Machine-learning estimates, not calculations

| Crystal | Symmetry | Case | Method | Remark | Result |
|---|---|---|---|---|---|
| HfZrO4 | Pc | substitutional Fe on the Hf sublattice paired with a Lu atom occupying a Zr site, an ordered alloy | estimated HSE06 | shallow levels aren't counted | (-3/-4) level measured from the valence band maximum 5.44 eV |
| quartz-type GeO2 | - | C atom occupying an O site paired with N in place of one O atom | ML-predicted HSE06 | shallow levels aren't counted | +1/0 ionization level above the VBM 3.5 eV |
| bulk 2H-WSe2 | - | complex of a vacancy on the W site and interstitial Be | surrogate HSE06 | shallow levels aren't counted | energy of the +1/0 transition above the valence band top 0.07 eV |
| wurtzite AlN | - | B on Al's site next to N on Al's site | ML-estimated HSE06 | shallow levels aren't counted | +2/+1 charge-state transition energy above the VBM 1.3 eV |
| bixbyite Y2O3 | - | Al_Y-Te_O pair | estimated HSE06 | shallow levels aren't counted | thermodynamic charge transition level (+4/+2) from the valence band 0.93 eV |
| 4H-SiC | P63mc | one Ca atom in place of a host Si atom and the C monovacancy side by side | ML-predicted HSE06 | shallow levels aren't counted | +2/+1 ionization level above the VBM 0.16 eV |
| monoclinic ZrO2 | - | nearest-neighbor pair of lanthanum replacing a zirconium atom and substitutional silver on the zirconium sublattice | ML-HSE06 | shallow levels aren't counted | transition level for -3/-4 relative to the VBM 2.22 eV |
| monoclinic HfO2 | - | manganese interstitial beside nitrogen in place of one oxygen atom | ML-HSE06 | shallow levels aren't counted | transition level above valence band (+2/+1) 2.57 eV |
| θ-Al2O3 | - | La_Al substitution next to substitutional Mg on the Al sublattice | ML-HSE06 | shallow levels aren't counted | location of ε(0/-1) above the valence band edge 1.26 eV |
| C | Fd-3m | Cl interstitial next to an extra, interstitial Cu atom | ML-estimated HSE06 | shallow levels aren't counted | +1/0 level, VBM-referenced 2.36 eV |
| tetragonal SrTiO3 | I4/mcm | complex of Cl substituting for O and a Cu atom at an interstitial site | ML-predicted HSE06 | shallow levels aren't counted | position of the +4/+3 level above the VBM 0.39 eV |
| rutile SnO2 | - | Ni_i interstitial beside Si on the Sn site | surrogate HSE06 | shallow levels aren't counted | ε(+2/+1) − E_V 2.07 eV |
| zinc-blende GaAs | - | single Na atom replacing Ga as a nearest neighbour of a vacancy left by a missing Ga atom | ML-predicted HSE06 | shallow levels aren't counted | energy of the -1/-2 transition above the valence band top 0.61 eV |
| disilicon dinitride oxide | Cmc2₁ | complex of a vanadium interstitial and substitutional F on the O site | ML-HSE06 | shallow levels aren't counted | (−1/−2) charge transition level above the VBM 6.04 eV |
| silicon | - | Au on Si's site next to interstitial N | ML-HSE06 | shallow levels aren't counted | ε(+1/0) above the valence band maximum 0.13 eV |
| bixbyite In2O3 | Ia-3 | nearest-neighbor pair of Ni replacing an In atom and a Ca atom occupying an In site | ML-HSE06 | shallow levels aren't counted | position of the -1/-2 level above the VBM 1.76 eV |
| 2H-MoS2 | P63/mmc | La on Mo's site next to a vacancy of Mo | surrogate HSE06 | shallow levels aren't counted | 0/-1 charge-state transition energy above the VBM 0.56 eV |
| wurtzite ZnO | - | Zn vacancy beside C at an O site | ML-HSE06 | shallow levels aren't counted | position of the 0/-2 level above the VBM 2.51 eV |
| wurtzite BeO | - | Sc on Be's site next to W on Be's site | ML-estimated HSE06 | shallow levels aren't counted | position of the -3/-4 level above the VBM 9.55 eV |
| BN | F-43m | La replacing a B atom next to Na substituting for B | estimated HSE06 | shallow levels aren't counted | location of ε(+2/+1) above the valence band edge 0.16 eV |